La2Rh2Sn (No. 127) by ML-DFT (r2SCAN) -> bulk modulus 87 GPa